# Neural-network predictions for known or invented materials (not simulated directly)

ML-r2SCAN run on RaSrW2O8 (space group I-4m2) finished: universal anisotropy index = 5
ML-r2SCAN+U run on NdAsO3 (space group P21/c) (remark: 4f levels left out) finished: estimated least direct gap = 4.1 eV